Machine-learning estimates, not calculations

θ-Al2O3, nearest-neighbor pair of zirconium replacing an aluminum atom and substitutional sulfur on the oxygen sublattice by surrogate HSE06 => binding energy (attraction positive) for S_O(0) + Zr_Al(0) → S_O–Zr_Al(0) 0.31 eV
m-HfO2, Mo_Hf-V_O complex by surrogate HSE06 => binding energy (positive if they attract) (Mo_Hf(+2) + v_O(+2) → Mo_Hf–v_O(+4)) -0.84 eV
h-BN (P63/mmc), C on N's site next to Si on B's site by ML-predicted HSE06 => fixed-charge binding energy (q = -2) -0.38 eV
β-Ga2O3, Ca on Ga's site next to interstitial Co by ML-predicted HSE06 => binding energy (positive if they attract) (between neutral defects) 4.01 eV
bixbyite In2O3, Hf replacing an In atom paired with a S atom occupying an O site by ML-estimated HSE06 => fixed-charge binding energy (q = +7) -1.72 eV
wurtzite GaN (P63mc), Co at an interstitial site as a nearest neighbour of the O_i defect by estimated HSE06 => association energy for Co_i(+2) + O_i(+1) → Co_i–O_i(+3) 0.48 eV
monoclinic ZrO2 (P21/c), V_Zr vacancy beside substitutional Zn on the Zr sublattice by surrogate HSE06 => binding energy with pair and constituents neutral 1.23 eV
4H-SiC (P63mc), fluorine interstitial next to a manganese interstitial by ML-estimated HSE06 => binding energy in the neutral charge state 3.19 eV
rutile TiO2, nearest-neighbour configuration of one Si atom in place of a host Ti atom and the Se_O substitutional defect by estimated HSE06 => binding energy (positive if they attract) (Se_O(+4) + Si_Ti(0) → Se_O–Si_Ti(+4)) 0.71 eV
silicon, Pd_Si-N_i complex by ML-estimated HSE06 => association energy for Pd_Si(0) + N_i(0) → Pd_Si–N_i(0) 1.4 eV
SiGe, ordered as zinc blende (the real alloy is random), F on Ge's site next to P on Ge's site by ML-predicted HSE06 => fixed-charge binding energy (q = 0) 0.92 eV
α-quartz SiO2 (P3221), 1NN complex of the Li_i defect with a single P atom replacing O by surrogate HSE06 => binding energy (positive if they attract) (P_O(-1) + Li_i(-1) → P_O–Li_i(-2)) 0.23 eV